Machine-learning estimates, not calculations

Formula  Method  Work of separation [J/m²]
PtO2 (010) (Pnnm) with a Bi2S3 (100) (Pnma) overlayer  estimated r²SCAN+rVV10  0.77